| compound | space group | method | distance to the next conduction band [eV] |
|---|---|---|---|
| Sr3GaAs3 | C2 | ML-r²SCAN+rVV10 | 0.32 |
| C9H14Mo2O2 | P21 | ML-r²SCAN+rVV10 | 0.00 |
| FrMoSbO6 | C2/c | ML-r2SCAN | 0.08 |
| Ba4HfGe4C3O20 | P4bm | ML-r2SCAN | 0.42 |
| Ca6Ge2NH | Fm-3m | ML-r2SCAN | 0.00 |
| Tb3NO3 | P21/c | ML-r²SCAN+rVV10 | 0.12 |
| Mg2SbI | C2/c | ML-r²SCAN+rVV10 | 0.33 |
| Y4MgOs2PbO12 | R3 | ML-r2SCAN | 0.22 |
| CoAl2TeO8 | Cmmm | ML-r2SCAN | 0.66 |
| Sr3Nd2Ga2O10 | C2 | ML-r2SCAN | 0.25 |
| Mn12H6N4O2S | P-1 | ML-r²SCAN+rVV10 | 0.46 |
| SrTi2F10 | C2/c | ML-r2SCAN | 0.01 |
| La3Hf2VAs6O24 | P-3 | ML-r2SCAN | 0.94 |
| Y2CdPtO6 | P21/c | ML-r2SCAN | 0.04 |
| Tm(OH)2Cl | P21/m | ML-r²SCAN+rVV10 | 0.70 |
| MnIn2O4 | P21/m | ML-r2SCAN | 3.31 |
| Ra3ZnO4 | P4/mmm | ML-r2SCAN | 1.05 |
| (CNSe3Br)(SbF6) | P-1 | ML-r²SCAN+rVV10 | 0.56 |
| KLiGe2F6 | C2/c | ML-r2SCAN | 0.10 |
| Cs5Pb3Zn3 | Pnma | ML-r²SCAN+rVV10 | 0.02 |
| C10I9LiF3N3O3S | P-1 | ML-r²SCAN+rVV10 | 0.07 |
| CaAgSb | Pnma | ML-r²SCAN+rVV10 | 0.06 |
| B14H14O6 | P-1 | ML-r²SCAN+rVV10 | 0.11 |
| ordered Ba0.75Sr0.25Te2 | P21/m | ML-r²SCAN+rVV10 | 0.03 |